Estimated by a model fitted to DFT

Crystal; Theory; Remark; Result
I4/mmm TiAl3(001) on R-3c Zr3O(10-11); estimated r²SCAN+rVV10; -; work of separation (WoS) 3.28 J m-2
tetragonal Ta₃B₂(111)/trigonal CaMg₂N₂(101̄1) junction; estimated r²SCAN+rVV10; this method failed a lab check: work of separation; work of separation (WoS) 2.22 J m-2
Cmcm TaB(001) on R-3m KLaS2(10-14); estimated r²SCAN+rVV10; this method failed a lab check: work of separation; work of separation (WoS) 1.79 J m-2
Pm-3m LaCd(111) on P6/mmm YSi2(10-10); estimated r²SCAN+rVV10; -; work of separation (WoS) 1.9 J m-2
orthorhombic Ba₂ZnBi₂(010)/cubic CuI(110) junction; estimated r²SCAN+rVV10; -; work of separation (WoS) 0.55 J m-2
hexagonal Pt₂Ge(101̄0)/cubic InP(110) junction; estimated r²SCAN+rVV10; this method failed a lab check: work of separation; work of separation (WoS) 1.86 J m-2
L21 Co₂FeAl(110)/hexagonal Hf₃Al₃C₅(0001) junction; estimated r²SCAN+rVV10; -; work of separation (WoS) 3.52 J m-2
fcc Pt(111)/hexagonal SrCuAs(0001) junction; estimated r²SCAN+rVV10; this method failed a lab check: work of separation; work of separation (WoS) 1.72 J m-2
tetragonal HfH₂(112)/antifluorite Ir₂P(111) junction; estimated r²SCAN+rVV10; -; work of separation (WoS) 3.35 J m-2
Re(0001) on GeO2(100) (rutile structure); estimated r²SCAN+rVV10; this method failed a lab check: a work of adhesion's change between two substrates; interfacial cleavage energy 1.71 J m-2
I4/mmm TiAl3(001) on R-3m RbLuS2(0001); estimated r²SCAN+rVV10; this method failed a lab check: work of separation; work of separation (WoS) 0.35 J m-2
half-Heusler NdPdBi(110)/zinc-blende ZnTe(110) junction; estimated r²SCAN+rVV10; -; work of separation (WoS) 0.93 J m-2